Estimates for ideal, clean interfaces

P6/mmm NdGa2(0001) on C2/m TaSb2(10-1)
functional: surrogate r²SCAN+rVV10
work of separation per unit area: 2.1 J/m²